| crystal | functional | remark | form. energy [eV/atom] |
|---|---|---|---|
| a-Si₀.₅₈La₀.₂₈Y₀.₁₄O₁.₃₄₇N₀.₂₉₆ | ML-r2SCAN | a learned potential made the glass | -2.93 |